{"compound": "Ag2PdGaF7", "space_group": "Imma", "method": "ML-r²SCAN", "hole density of states mass [m_e]": 8.1}
{"compound": "GeS2", "space_group": "I41/a", "method": "ML-r²SCAN", "hole density of states mass [m_e]": 6.6}